Predictions of a model fitted to DFT for known or invented materials (not simulated directly).

[ML-DFT (r2SCAN)] Ba3Ca3Mo2N8 (space group P212121): electron effective mass m* = 1.77 m₀
[ML-DFT (r2SCAN)] BPON2 (space group P21): isotope-pure κ_ph at T = 300 K, averaged over directions (BTE, r2SCAN) = 87 W/(m·K)
[ML-DFT (r2SCAN)] InZr₂VC₄ (space group I4/mmm, #139): E_form = -0.30 eV atom⁻¹
[ML-DFT (r2SCAN)] amorphous Bi58Ge42 oxide (remark: a learned potential made the glass): static dielectric constant = 18.7
[ML-r2SCAN+rVV10 with HSE06 band edges] In₃AlSb₄ (space group P-43m, #215), antimony antisite on the aluminum site, at the chemical potential limit most favorable to the defect (remark: further charges may be stable): E_form (E_F at midgap) = 1.29 eV
[ML-DFT (r2SCAN)] Pd₂AgIr₃ (space group P4/mmm, #123): E_form = 0.15 eV atom⁻¹
[ML-r2SCAN with HSE06 band edges] In2WO6 (space group P42/mnm), F on O's site (remark: further charges may be stable): ε(1+/0) − E_v = 2.89 eV
[ML-HSE06 with spin–orbit coupling] Al₀.₁₈₇₅Ga₀.₈₁₂₅Sb₀.₅₆₂₅P₀.₄₃₇₅/In₀.₂₅Ga₀.₇₅P interface, pseudomorphic on GaAs(001) (remark: this method failed a lab check): VBM of Al₀.₁₈₇₅Ga₀.₈₁₂₅Sb₀.₅₆₂₅P₀.₄₃₇₅ relative to In₀.₂₅Ga₀.₇₅P = 0.77 eV
[ML-DFT (r2SCAN)] Ir₈Cu (space group I4/mmm, #139): bulk modulus B_0 = 335 GPa
[ML-r2SCAN with HSE06 band edges] Y₂Zr₂O₇ pyrochlore, vacant zirconium site (remark: further charges may be stable): ε(0/1-) − E_v = 1.62 eV
[ML-DFT (r2SCAN)] Ta₅Te₄(201) surface (space group P4₁2₁2, #92): E_vac − E_F = 3.97 eV
[ML-r2SCAN+D3] amorphous As₂₈Sb₁₃Se₅₉ (remark: a learned potential made the glass): formation energy = -0.07 eV atom⁻¹